Machine-learning estimates, not calculations

According to ML-estimated r2SCAN+rVV10, iron platinum (001) on a potassium tantalate (100) substrate (remark: this method failed a lab check: work of separation) has an ideal work of separation of 0.22 J m-2.

According to ML-estimated r2SCAN+rVV10, lanthanum gallate (001) on a lithium sulfide (110) substrate has an ideal work of separation of 1.52 J m-2.

At the ML-estimated r2SCAN+rVV10 level, aluminum(111) bonded to carbon(001) (diamond type) (remark: this method failed its lab check) shows an ideal work of separation of 2.85 J m-2.

According to ML-estimated r2SCAN+rVV10, Pnma BaI2(100) on I41/a SrMoO4(001) has an ideal work of separation of 0.45 J m-2.

At the ML-estimated r2SCAN+rVV10 level, tetragonal yttrium disilicide (001) on a tantalum diboride (10$\bar{1}$2) substrate shows an ideal work of separation of 3.02 J m-2.

At the ML-estimated r2SCAN+rVV10 level, potassium magnesium fluoride (100) on a copper scandium oxide (11$\bar{2}$0) substrate shows an ideal work of separation of 1.07 J m-2.

At the ML-estimated r2SCAN+rVV10 level, TbHg(100) on a bismuth tetratitanate (100) substrate (remark: this method failed a lab check: work of separation) shows an ideal work of separation of 2.73 J m-2.

At the ML-estimated r2SCAN+rVV10 level, ZrPtGe(100) on a trinickel boride (011) substrate shows an ideal work of separation of 4.3 J m-2.

At the ML-estimated r2SCAN+rVV10 level, P4/nmm ZrS(001) on C2/c NdB3O6(10-1) (remark: this method failed a lab check: work of separation) shows an ideal work of separation of 0.54 J m-2.

At the ML-estimated r2SCAN+rVV10 level, As2S3(010) on RbLaS2(0001) shows an ideal work of separation of 0.26 J m-2.

At the ML-estimated r2SCAN+rVV10 level, I-42m Cu2CdSnS4(001) on Cmc21 Bi2SiO5(100) shows an ideal work of separation of 0.56 J m-2.

According to ML-estimated r2SCAN+rVV10, chrome carbide (001) on a gold(100) substrate has an ideal work of separation of 3.34 J m-2.

At the ML-estimated r2SCAN+rVV10 level, HoTl(100) on a gold(100) substrate shows an ideal work of separation of 3.38 J m-2.

According to ML-estimated r2SCAN+rVV10, Ir$_2$Si(001) on a magnesium titanate (01$\bar{1}$2) substrate (remark: this method failed a lab check: work of separation) has an ideal work of separation of 1.33 J m-2.

At the ML-estimated r2SCAN+rVV10 level, TbHg(111) on a niobium disilicide (10$\bar{1}$1) substrate shows an ideal work of separation of 2.93 J m-2.

According to ML-estimated r2SCAN+rVV10, P-4m2 Si3Ge(110) [diamond structure (100)] on C2/m AlNbO4(001) has an ideal work of separation of 0.86 J m-2.

According to ML-estimated r2SCAN+rVV10, zirconium monosilicide (111) on a Gd$_2$BiO$_2$(103) substrate has an ideal work of separation of 1.52 J m-2.

According to ML-estimated r2SCAN+rVV10, iron(II,III) oxide (100) on a niobium digermanide (0001) substrate has an ideal work of separation of 2.04 J m-2.

At the ML-estimated r2SCAN+rVV10 level, scandium monosulfide (100) on a bismuth ruthenate (100) substrate shows an ideal work of separation of 2.41 J m-2.

At the ML-estimated r2SCAN+rVV10 level, dihafnium silicide (211) on an indium monoselenide (0001) [P6$_3$/mmc] substrate (remark: this method failed a lab check: work of separation) shows an ideal work of separation of 1.39 J m-2.

According to ML-estimated r2SCAN+rVV10, TmMg(110) on a Hf$_2$Ge(101) substrate has an ideal work of separation of 2.57 J m-2.

At the ML-estimated r2SCAN+rVV10 level, iridium oxide (101) on a Pd$_3$S(111) substrate shows an ideal work of separation of 2.13 J m-2.

According to ML-estimated r2SCAN+rVV10, iron(110) bonded to pseudobrookite-structured tantalum(V) nitride (110) (remark: this method failed its lab check) has an ideal work of separation of 2.35 J m-2.

At the ML-estimated r2SCAN+rVV10 level, ScRh$_3$(110) on a silicon carbide (110) [F$\bar{4}$3m] substrate (remark: this method failed a lab check: work of separation) shows an ideal work of separation of 3.79 J m-2.